Estimated by a model fitted to DFT

Fm-3m PaN(111) on Pnma NiSi(111) | estimated r2SCAN+rVV10 | work of separation: 4.25 J/m²